Within ML-r²SCAN+rVV10, a neutral S vacancy (VS) in AgGaS<sub>2</sub> [I-42d] (S-rich) is found to have a ΔE<sub>f</sub> of 2.55 eV.
Within ML-DFT (r2SCAN), a neutral H vacancy in C16H18NPS2 [P-1] (H-rich) is found to have a ΔE<sub>f</sub> of 1.66 eV.
Within ML-r²SCAN with HSE06's shift, a-Sb<sub>0.39</sub>La<sub>0.35</sub>As<sub>0.26</sub> (remark: a learned potential made the glass; this method failed a lab check) is found to have a predicted Tauc optical gap of 1.32 eV.
Within ML-r²SCAN with HSE06 band edges, a Cd antisite on the Ni site (CdNi) in Ni<sub>2</sub>CdSnS<sub>4</sub> [I-42m] (remark: further charges may be stable) is found to have a (+/0) charge transition level above the VBM of 0.47 eV.